Task: estimate the ML-r²SCAN+rVV10 result for bilayer PdCl2 (remark: this method failed a lab check).
Answer: W_sep 0.26 J m⁻²

Q: What does ML-r²SCAN+rVV10 give for BL Si5As2Te4 (remark: this method failed a lab check)?
A: The W_sep is 0.30 J m⁻².

Task: estimate the ML-r²SCAN+rVV10 result for bilayer V2SiTe4 (remark: this method failed a lab check).
Answer: W_sep 0.31 J m⁻²

Task: estimate the ML-r²SCAN+rVV10 result for BL SiS2 (remark: this method failed a lab check).
Answer: W_sep 0.23 J m⁻²

Q: What does ML-r²SCAN+rVV10 give for BL TaNiTe3 (remark: this method failed a lab check)?
A: The W_sep is 0.35 J m⁻².

Q: What does ML-r²SCAN+rVV10 give for BL VAuTe4 (remark: this method failed a lab check)?
A: The W_sep is 0.36 J m⁻².

Q: What does ML-r²SCAN+rVV10 give for bilayer WRb2Se4 (remark: this method failed a lab check)?
A: The W_sep is 0.25 J m⁻².

Q: What does ML-r²SCAN+rVV10 give for bilayer GaTe (remark: this method failed a lab check)?
A: The W_sep is 0.23 J m⁻².

Q: What does ML-r²SCAN+rVV10 give for BL SiH (remark: this method failed a lab check)?
A: The W_sep is 0.16 J m⁻².

Task: estimate the ML-r²SCAN+rVV10 result for BL MnS (remark: this method failed a lab check).
Answer: W_sep 0.38 J m⁻²

Q: What does ML-r²SCAN+rVV10 give for BL Nb2Po6Br (remark: this method failed a lab check)?
A: The W_sep is 0.33 J m⁻².

Q: What does ML-r²SCAN+rVV10 give for BL NbS3 (remark: this method failed a lab check)?
A: The W_sep is 0.34 J m⁻².

Task: estimate the ML-r²SCAN+rVV10 result for BL TaSe2 (remark: this method failed a lab check).
Answer: W_sep 0.36 J m⁻²

Q: What does ML-r²SCAN+rVV10 give for bilayer La2GeI2 (remark: this method failed a lab check)?
A: The W_sep is 0.20 J m⁻².

Task: estimate the ML-r²SCAN+rVV10 result for bilayer LiAlP2S6 (remark: this method failed a lab check).
Answer: W_sep 0.23 J m⁻²

Task: estimate the ML-r²SCAN+rVV10 result for BL PbAs2Te4 (remark: this method failed a lab check).
Answer: W_sep 0.34 J m⁻²

Q: What does ML-r²SCAN+rVV10 give for BL CrPS4 (remark: this method failed a lab check)?
A: The W_sep is 0.25 J m⁻².

Task: estimate the ML-r²SCAN+rVV10 result for BL CaCl2(H2O)2 (remark: this method failed a lab check).
Answer: W_sep 0.41 J m⁻²

Task: estimate the ML-r²SCAN+rVV10 result for BL YCl3 (remark: this method failed a lab check).
Answer: W_sep 0.15 J m⁻²

Q: What does ML-r²SCAN+rVV10 give for BL NbSe4I (remark: this method failed a lab check)?
A: The W_sep is 0.27 J m⁻².

Task: estimate the ML-r²SCAN+rVV10 result for bilayer Mn2SbTe2 (remark: this method failed a lab check).
Answer: W_sep 0.44 J m⁻²

Q: What does ML-r²SCAN+rVV10 give for bilayer CrSe (remark: this method failed a lab check)?
A: The W_sep is 0.41 J m⁻².

Task: estimate the ML-r²SCAN+rVV10 result for BL Nb2PTe2 (remark: this method failed a lab check).
Answer: W_sep 0.39 J m⁻²

Task: estimate the ML-r²SCAN+rVV10 result for BL LaSiTe (remark: this method failed a lab check).
Answer: W_sep 0.33 J m⁻²